Output of a DFT surrogate for materials that may not exist (not first-principles results):

## Pnma SrRuO₃(010) on top of Fm3̄m NaBr(100)
ML-r²SCAN+rVV10 results
interface dipole: 0.52 eV

## P63mc AlN(0001)A on P-4m2 AlGaAs2(001) [zincblende (100)]
ML-r²SCAN+rVV10 results
interface dipole: -0.42 eV